Machine-learning estimates, not calculations

bixbyite In2O3 (Ia-3), Cd on In's site next to Ge on In's site; estimated HSE06 (remark: shallow levels aren't counted); transition level below conduction band (+1/0) 2.09 eV
wurtzite ZnO (P6_3mc), Ca–N defect pair (Ca_Zn–N_O); ML-HSE06 (remark: shallow levels aren't counted); transition level below conduction band (0/-1) 0.77 eV
rutile SnO2 (P4_2/mnm), C–W defect pair (C_O–W_Sn); ML-estimated HSE06 (remark: shallow levels aren't counted); transition level below conduction band (+8/+6) 2.34 eV
zinc-blende ZnSe (F-43m), Ti–Zr defect pair (Ti_Zn–Zr_Zn); ML-predicted HSE06 (remark: shallow levels aren't counted); transition level below conduction band (+3/+2) 1.61 eV
rutile TiO2 (P42/mnm), Nb on Ti's site next to Si on Ti's site; ML-estimated HSE06 (remark: shallow levels aren't counted); transition level below conduction band (+1/0) 0.19 eV
monoclinic HfO2 (P21/c), Ta on Hf's site next to W on Hf's site; ML-predicted HSE06 (remark: shallow levels aren't counted); transition level below conduction band (+1/0) 1.19 eV
4H-SiC, Be–Zn defect pair (Be_Si–Zn_C); ML-HSE06 (remark: shallow levels aren't counted); transition level below conduction band (+3/+2) 3.12 eV
c-BN, Se–Sn defect pair (Se_N–Sn_B); ML-predicted HSE06 (remark: shallow levels aren't counted); transition level below conduction band (+2/0) 2.04 eV